Estimates, from a fitted model

The ML-estimated Young modulus of Nd2MgO4 (room temperature) is 215 GPa.
Moreover, FeAg(WO4)2 (No. 13) has an ML-estimated band gap of 2.2 eV.
Sr2GdGaSe5 sample notes — ML-estimated atomic volume should be 27.0 Å³ per atom.
Subject: Cs2In0.09Sn0.93I5.91 (No. 225) ML-estimated energy gap
Hi, the value is 0.95 electron volts.
Similarly, the ML-estimated elastic stiffness constant C12 of Fe0.84Ni0.16 is 120 GPa.
Caption: SrMn2Bi2 unit cell. ML-estimated bulk modulus B: 32.8 GPa.
Li3B3Rb4O8 has an ML-estimated average volume per atom of 14.20 Å³ per atom at room temperature.
Sr2Cu2Si2NiO2    ML-estimated bulk modulus    97 GPa
A: Be0.07Zn0.93Te has an ML-estimated thermal conductivity of 6.3 W m⁻¹ K⁻¹.
The ML-estimated formation enthalpy of Zr0.85Hf0.15C0.91 is -1.03 eV per atom (room temperature).
BaFe2Ge2    ML-estimated volume modulus    71 gigapascals
Nb2Pt3S8, ML-estimated refractive index: 3.53 (RT)